Approximate values from a learned model for real and hypothetical materials:

Q: What does ML-r²SCAN+rVV10 give for amorphous Al85Zr11Ti4 oxide (remark: a learned potential made the glass)?
A: The density is 3.5 g/cm³.